Rough figures, taken from calculations and perturbed at random

With approximate HSE06, we obtain for Sn in interstitial configuration in charge state +2 in β-Si3N4 a rate-limiting migration barrier (along [0 0 1]) of 0.38 eV.
With approximate r2SCAN, we obtain for Ag(i) in charge state +1 in bixbyite Sc2O3 a hopping barrier for long-range diffusion (in all three dimensions) of 1.31 eV.
Calculations on Ti migration by the interstitial mechanism in La2O3 (space group P-3m1) (hexagonal, charge +2, unpaired electrons: 2) with approximate r2SCAN (remark: The lowest form's or the saddle's largest moves, in the smaller cell and then in HSE06, add up to over 0.8 Å, so HSE06's value is less sure) yield an energy barrier for diffusion (excluding formation) (within the (0 0 1) plane) of 1.55 eV.
Calculations on Au atom at an interstitial site in the +1 charge state in α-Al2O3 with approximate r2SCAN yield a rate-limiting migration barrier (in all three dimensions) of 1.6 eV.
With approximate r2SCAN, we obtain for Ge_int [+2] in BN (space group P63/mmc) (hexagonal) a long-range migration barrier (within the (0 0 1) plane) of 0.6 eV.
Calculations on the interstitial Co atom in the +3 charge state in In2O3 (bixbyite) with approximate r2SCAN (remark: At the highest saddle the closed shell isn't the lowest electronic state; If the spin changes on the way, to 2 unpaired electrons, the barrier in r2SCAN in the smaller cell could be as low as 1.27 eV; If the spin changes on the way, to 4 unpaired electrons, the barrier in r2SCAN could be as low as 1.04 eV; If the spin changes on the way, to 4 unpaired electrons, the barrier in HSE06 could be as low as 0.83 eV) yield a rate-limiting migration barrier (in all three dimensions) of 2.17 eV.
Calculations on vacancy-mediated Si_Ga (V_Ga partner), q = -2 in zinc-blende GaAs with approximate r2SCAN yield a diffusion barrier (in all three dimensions) of 2.01 eV.
With approximate HSE06, we obtain for the 0 state of C atom at an interstitial site in ZnSe (space group F-43m) (zinc-blende, unpaired electrons: 2) (remark: If the spin changes on the way, to 0 unpaired electrons, the barrier in r2SCAN could be as low as 0.99 eV; If the spin changes on the way, to 0 unpaired electrons, the barrier in HSE06 could be as low as 0.88 eV; In r2SCAN, in the smaller cell, this record's own spin lies at only 0.86 eV at the highest saddle of the path with 0 unpaired electrons) a migration barrier (in all three dimensions) of 1.36 eV.